Rough figures, taken from calculations and perturbed at random.

With the approximate HSE06 functional, the metastable (−1/−2) defect level below the bottom of the conduction band for F on O's site next to interstitial H in α-Al2O3 (R-3c) works out to about 1.0 eV.
In the case of a Mg-for-Zr substitution in monoclinic zirconia (P2₁/c, no. 14), the metastable (0/−1) defect level below the bottom of the conduction band from approximate HSE06 is 3.58 eV.
For a N monovacancy complexed with a H interstitial in gallium nitride (GaN), the approximate HSE06 metastable (+1/0) defect level below the bottom of the conduction band is 1.3 eV.
Next is a N-for-O substitution complexed with a Sn-for-In substitution in IGZO (InGaZnO₄) (P2/m, no. 10, an ordered alloy), where approximate HSE06 puts the metastable (+2/+1) defect level below the bottom of the conduction band at 2.4 eV.
The approximate HSE06 value of the metastable (−1/−2) defect level below the bottom of the conduction band for a S-for-O substitution complexed with a native O interstitial in m-hafnium oxide is 3.08 eV.
Estimated metastable (+3/+2) defect level below the bottom of the conduction band for a N-for-O substitution complexed with a La monovacancy in hexagonal lanthanum oxide (P3̄m1, no. 164) (approximate HSE06): 3.77 eV.
The approximate HSE06 prediction for the metastable (−1/−2) defect level below the bottom of the conduction band of a Nb-for-Ti substitution complexed with a Ti monovacancy in antiferrodistortive strontium titanate (remark: sensitive to the host's soft mode; the perfect host can distort, which the reference lacks; Nb_Ti–v_Ti can rearrange into a lower defect) is 1.4 eV.
Question: For a C-for-O substitution in rutile tin dioxide (P4₂/mnm, no. 136), what is the metastable (+3/+2) defect level below the bottom of the conduction band in approximate HSE06? Answer: about 1.94 eV.
The approximate HSE06 value of the metastable (0/−1) defect level below the bottom of the conduction band for Hf on Y's site next to a vacancy of Y in cubic Y2O3 (Ia-3) is about 4.22 eV.
For reference, the approximate HSE06 metastable (−3/−4) defect level below the bottom of the conduction band for a F-for-O substitution complexed with a Ge-for-Y substitution in bixbyite yttrium oxide (remark: some electrons of F_O–Ge_Y(-4) may be the host's own; the host may rearrange around F_O–Ge_Y(-4)) is about 0.2 eV.
For F on O's site next to interstitial O in hexagonal La2O3 (P-3m1) (remark: the host may rearrange around F_O–O_i(0); F_O–O_i(-1) has rearranged away from the named sites), the metastable (0/−1) defect level below the bottom of the conduction band at the approximate HSE06 level of theory is about 4.3 eV.
Going by approximate HSE06, the metastable (+6/+5) defect level below the bottom of the conduction band for a S-for-O substitution complexed with a H interstitial in monoclinic hafnium oxide (remark: S_O–H_i(+5) may not be converged; a level of S_O–H_i may be missing) should be about 5.95 eV.
If approximate HSE06 is used for C on O's site next to F on O's site in HfZrO4 (Pc, an ordered alloy), the resulting metastable (0/−1) defect level below the bottom of the conduction band is about 2.84 eV.
